Surrogate-model predictions

Within ML-r2SCAN+rVV10, cubic NaF (100) covered by tetragonal Nb5Se4 (100) (remark: this method failed a lab check: work of separation) is found to have an ideal work of separation of 0.1 J m⁻².

cubic YNiSb (110) covered by monoclinic CuAl (11-2) was studied in ML-r2SCAN+rVV10 (remark: this method failed a lab check: work of separation), where its ideal work of separation equals 2.36 J m⁻².

orthorhombic Ge2ON2 (110) covered by tetragonal Nb5Si3 (101) was studied in ML-r2SCAN+rVV10 (remark: this method failed a lab check: work of separation), where its ideal work of separation equals 3.28 J m⁻².

P4/mcc TaTe4(100) on Fm-3m KBr(100) was studied in ML-r2SCAN+rVV10 (remark: this method failed a lab check: work of separation), where its ideal work of separation equals 0.2 J m⁻².

Within ML-r2SCAN+rVV10, Ir(001) on TiC(001) (rock salt structure) (remark: this method has passed no lab check, and failed one on pairs that react) is found to have an ideal work of separation of 3.97 J m⁻².

tetragonal TlAlF4 (001) covered by hexagonal Mg (0001) was studied in ML-r2SCAN+rVV10 (remark: this method failed a lab check: work of separation), where its ideal work of separation equals 0.14 J m⁻².

orthorhombic PdGe (111) covered by cubic Co2MnSi (111) was studied in ML-r2SCAN+rVV10, where its ideal work of separation equals 3.69 J m⁻².

Within ML-r2SCAN+rVV10, cubic LiZn (111) covered by cubic PrCd (100) is found to have an ideal work of separation of 1.5 J m⁻².

Within ML-r2SCAN+rVV10, hexagonal BN (0001) covered by hexagonal TiB2 (0001) (remark: this method failed a lab check: work of separation) is found to have an ideal work of separation of 1.2 J m⁻².

Within ML-r2SCAN+rVV10, cubic AlAs (100) covered by orthorhombic FeP2 (101) is found to have an ideal work of separation of 2.21 J m⁻².

orthorhombic In4Se3 (010) covered by tetragonal BaSrTi2O6 (110) [perovskite (100)] was studied in ML-r2SCAN+rVV10, where its ideal work of separation equals 0.39 J m⁻².

Pm-3m SrTiO3(100) on P63mc PbI2(0001) was studied in ML-r2SCAN+rVV10, where its ideal work of separation equals 0.32 J m⁻².